Q: What does ML-r²SCAN give for Zn3LaSr (Cmcm, No. 63)?
A: The plasma frequency ω_p is 3.1 eV.

Q: What does ML-r²SCAN give for PdRu5Hf6 (Immm, No. 71)?
A: The plasma frequency ω_p is 3.9 eV.

Task: estimate the ML-r²SCAN result for IrCa3O5 (P4/mmm, No. 123).
Answer: plasma frequency ω_p 1.8 eV

Task: estimate the ML-r²SCAN result for Hf5Sc5Ga2As12 (R-3m).
Answer: plasma frequency ω_p 3.1 eV

Task: estimate the ML-r²SCAN result for Bi4PtRh3 (P2/m, No. 10).
Answer: plasma frequency ω_p 5.7 eV

Q: What does ML-r²SCAN give for MgZrAg6 (Pm)?
A: The plasma frequency ω_p is 4.0 eV.

Q: What does ML-r²SCAN give for Ca3Rh2Si2 (Pbcm)?
A: The plasma frequency ω_p is 1.9 eV.

Task: estimate the ML-r²SCAN result for AgRhLa2 (Amm2, No. 38).
Answer: plasma frequency ω_p 3.9 eV

Task: estimate the ML-r²SCAN result for GaNbMo6 (Amm2).
Answer: plasma frequency ω_p 4.8 eV

Q: What does ML-r2SCAN, from the Fermi surface give for Pr2PbO (P4/nmm)?
A: The directionally averaged Drude plasma energy is 1.8 eV.

Task: estimate the ML-r²SCAN result for RhRu2Ni3Y6 (C2/m, No. 12).
Answer: plasma frequency ω_p 3.7 eV

Task: estimate the ML-r²SCAN result for ScSn5V6 (Immm, No. 71).
Answer: plasma frequency ω_p 2.0 eV

Q: What does ML-r²SCAN give for GaMnV6 (P4/mmm, No. 123)?
A: The plasma frequency ω_p is 3.3 eV.

Q: What does ML-r²SCAN give for ZnIr2Ni5 (P4/mmm, No. 123)?
A: The plasma frequency ω_p is 4.6 eV.

Q: What does ML-r²SCAN give for Co2FeYC (P4/mmm, No. 123)?
A: The plasma frequency ω_p is 2.3 eV.

Q: What does ML-r²SCAN give for BiAuPd4 (C2/m, No. 12)?
A: The plasma frequency ω_p is 5.0 eV.